Properties predicted by machine learning for materials that may not exist (not first-principles results):

Mg-Zr-Ga-Ag compound MgZrGaAg (F4̄3m, no. 216) by ML-DFT (r2SCAN) -> interband ε_2 at 0.75 eV 40.4
Ba2MnSn7 (P-4m2) by ML-DFT (r2SCAN) -> interband ε_2 at 0.75 eV 37.0
Sm-Cu-Al compound SmCuAl₂ (Cmcm, no. 63) by ML-DFT (r2SCAN) -> interband ε_2 at 0.75 eV 29.3
ordered UAl₀.₅In₁.₅ (Pmm2, no. 25) by ML-DFT (r2SCAN) -> interband ε_2 at 0.75 eV 38.2
Ti-Zn-Rh compound Ti₅Zn₂Rh₅ (C2/m, no. 12) by ML-DFT (r2SCAN) -> interband ε_2 at 0.75 eV 49.8
In-Ga-Bi compound InGa₆Bi₂ (C2/m, no. 12) by ML-DFT (r2SCAN) -> interband ε_2 at 0.75 eV 99
Ta-Mn-W compound TaMn₅W₆ (Immm, no. 71) by ML-DFT (r2SCAN) -> interband ε_2 at 0.75 eV 60
Ti-Os-Pt compound TiOs₄Pt₈ (I4/mmm, no. 139) by ML-DFT (r2SCAN) -> interband ε_2 at 0.75 eV 116